Output of a DFT surrogate for possibly hypothetical materials (not simulated directly):

Crystal & Space group & Method & Bulk modulus [GPa] \\
\hline
Ba6MgSn9Pt6 & P-4m2 & ML-r²SCAN & 61 \\